SbVSnO₆ (space group No. 102) | ML-r2SCAN+U | cell volume per atom 11 A^3/atom
Mo₄Ga₂O₁₅ (space group No. 2) | ML-r2SCAN+U | cell volume per atom 15 A^3/atom